Learned estimates of DFT results for known or invented materials.

C10H13NO (space group P2_1) / ML-HSE06 / predicted VBM–CBM gap 4.8 eV
GeN4Zr6 (space group Cmcm) / ML-HSE06 / predicted VBM–CBM gap 0.0 eV
AsH8N13Sr3 (space group P-1) / ML-G0W0 with spin-orbit coupling / predicted VBM–CBM gap 5.8 eV
Mg6Ga8Bi2Te5Se15 (space group P63/mmc) / ML-HSE06 / predicted VBM–CBM gap 1.4 eV
Ca2HO6Ta2 (space group Fd-3m) / ML-HSE06 / predicted VBM–CBM gap 0.3 eV
C14H16CdCl4N2 (space group P21/c) / ML-HSE06 / predicted VBM–CBM gap 4.0 eV
lead ruthenium oxide PbRuO3 (space group P6_3mc) / ML-HSE06 / predicted VBM–CBM gap 0.8 eV
sodium copper oxide Na2CuO2 (space group R3) / ML-HSE06 / predicted VBM–CBM gap 2.9 eV
strontium cerium tin oxide Sr5Ce8Sn3O24 (space group Pmm2) / ML-HSE06 / predicted VBM–CBM gap 1.5 eV
nickel hafnium germanide Ni2HfGe (space group Im-3m) / ML-HSE06 / predicted VBM–CBM gap 0.0 eV
AgBa2IO6 (space group R-3) / ML-HSE06 / predicted VBM–CBM gap 1.9 eV
CuKS4TiZn (space group Ama2) / ML-HSE06 / predicted VBM–CBM gap 2.8 eV
potassium calcium plutonium oxide K3CaPu2O9 (space group P-3m1) / ML-HSE06 / predicted VBM–CBM gap 1.6 eV
zinc zirconium niobium oxide ZnZrNb2O8 (space group Cmcm) / ML-HSE06 / predicted VBM–CBM gap 4.2 eV
strontium tin oxide Sr2SnO4 (space group Fd-3m) / ML-HSE06 / predicted VBM–CBM gap 3.2 eV
As2O9Pd2 (space group Cmce) / ML-HSE06 / predicted VBM–CBM gap 2.3 eV
Ca4LaBS7 (space group Imm2) / ML-HSE06 / predicted VBM–CBM gap 2.5 eV
GeO2Zn (space group R-3m) / ML-HSE06+D3 / predicted VBM–CBM gap 1.3 eV
strontium gallium antimonide Sr3Ga2Sb4 (space group C2/m) / ML-HSE06 / predicted VBM–CBM gap 0.0 eV
cesium rubidium sodium arsenide Cs4RbNaAs2 (space group P-6m2) / ML-HSE06 / predicted VBM–CBM gap 0.5 eV
Ca4SiN4 (space group P-1) / ML-GW (G0W0 from r2SCAN) / predicted VBM–CBM gap 2.8 eV
ordered GaTe0.75Se0.25 (space group P6_3/mmc) / ML-HSE06 / predicted VBM–CBM gap 1.0 eV
Al8Be7MnN24Si8 (space group P1) / ML-HSE06 / predicted VBM–CBM gap 4.6 eV
silver titanium oxide Ag2Ti4O9 (space group P-1) / ML-HSE06 / predicted VBM–CBM gap 3.3 eV